A machine-learned model estimated all of the following values to approximate the stated functional; they are not calculations or measurements. Some random noise has been added.

If you need the pair binding energy for the nearest-neighbour pair of H at a site normally held by Si and the W_Si substitutional defect in Si (remark: all defects neutral), ML-HSE06 gives 2.2 eV.
We consider a monovacancy with one Zn and two S substituted in its first shell in silicon (remark: all defects neutral), for which the ML-HSE06 overall binding energy is 7.32 eV.
When the H_i defect attached to a vacancy with one As on neighbouring lattice sites in germanium is treated with ML-HSE06, the neutral-interstitial binding energy is 2.45 eV.
Property: binding energy (cost of moving the two defects far apart, all species neutral); system: the nearest-neighbour pair of the N interstitial and the Br_Ge substitutional defect in SiGe; ML-HSE06 value: about 2.5 eV.
Density functional theory with ML-HSE06 puts the interstitial detachment energy (cost of moving the added interstitial far from the cluster, all species neutral) for the defect in Si made by adding the Nb interstitial to a vacancy decorated with one Be on adjacent substitutional sites at 2.9 eV.
According to ML-HSE06, the total neutral-cluster binding energy for a vacancy decorated with two Se and two Bi on adjacent substitutional sites in silicon equals about 8.7 eV.
With exchange and correlation described by ML-HSE06, the stepwise interstitial binding energy for the Cu interstitial attached to a complex of one vacancy and four Al on adjoining lattice sites in germanium (remark: all defects neutral) is 1.9 eV.
For the nearest-neighbour pair of the Ni interstitial and a single Se atom replacing Ge in SiGe (F-43m), the ML-HSE06 neutral-state binding energy is 0.83 eV.
Within the ML-HSE06 approximation, the pairwise binding energy for a single vacancy in the first coordination shell of Mo at an interstitial site in silicon (remark: all defects neutral) takes the value 2.4 eV.
In ML-HSE06, the complex binding energy (sum of the two neutral formation energies minus that of the neutral pair) associated with the first-neighbour pair formed by an extra Al atom between lattice sites and the S interstitial in silicon is 1.6 eV.
For a defect pair in silicon with the Ga_Si substitutional defect next to Re at a site normally held by Si, the ML-HSE06 pair binding strength (energy by which the neutral pair lies below its separate neutral constituents) is 0.2 eV.
Turning to the complex formed when a single Fe interstitial joins the Sb4V cluster in germanium (remark: all defects neutral), the ML-HSE06 binding energy of the added interstitial amounts to 1.9 eV.
Method: ML-HSE06; property: defect-pair binding energy (all species neutral, positive for attraction); structure: Re occupying one Ge site with one Sb atom in place of a host Ge atom as its nearest neighbour in SiGe (F-43m); value: 1.5 eV.
